Surrogate-model predictions

{"formula": "monoclinic HfO₂", "case": "substitutional Sc on the Hf site adjacent to substitutional N on the O site", "xc": "estimated HSE06", "binding energy (positive if they attract) (between neutral defects) [eV]": 1.64}